Surrogate-model predictions

film of cubic VN(100) on rhombohedral PdCoO2(0001); surrogate r²SCAN+rVV10; W_sep 3.18 J/m^2